formula & symmetry & case & theory & remark & result \\
\hline
interface of In0.1875Al0.8125As0.4375Sb0.5625 with AlPSb (Sb content 62.5%) (substrate: Si0.875Sn0.125(001)) & - & - & ML-HSE06 + SOC & this method failed a lab check & CBO (second layer − the first layer) -0.11 eV \\
N4Sc3Zr & Pm-3m & - & ML-DFT (r2SCAN) & - & G 177 GPa \\
CrSc7 & I4/mmm & (001) slab & ML-RPBE & - & energy of hydrogen adsorption with the revised Perdew–Burke–Ernzerhof (RPBE) functional -0.80 eV \\
4H-SiC(000-1)–Y2Au interface & - & - & ML-DFT (r2SCAN) & - & interfacial energy σ 1.27 J/m^2 \\